# Values estimated by a neural network for real and hypothetical materials (not first-principles results)

the monoclinic CaGe7P10 (011) surface (space group P21/c) was studied in ML-r2SCAN, where its surface energy σ equals 0.6 J m⁻².

A dilute Cu impurity in fcc metallic rhodium was studied in ML-r2SCAN, where its enthalpy of dissolution of the solute from its elemental form equals 0.3 eV.

LaTmAl6As4P4 (space group P-43m) was studied in ML-r2SCAN, where its ε_inf equals 9.

Within ML-HSE06, monoclinic SnPbS2 (space group Cm) is found to have an ε_inf of 13.

rhombohedral magnesium chloride bromide (space group R3) was studied in ML-HSE06, where its predicted electronic band gap equals 5.9 eV.

Within ML-r2SCAN, Ir59Zr41 amorphous alloy (remark: a learned potential made the glass) is found to have a density (d) of 13.1 g/cm^3.

amorphous 62HfO2-38BaO (mol%) was studied in ML-r2SCAN+rVV10 (remark: a learned potential made the glass), where its Young's modulus equals 79 GPa.

Fm-3m AgCl(111) grown on Cmcm NbB(010), fit 2 was studied in ML-r2SCAN+rVV10 (remark: this method failed a lab check), where its work of separation equals 2.7 J m⁻².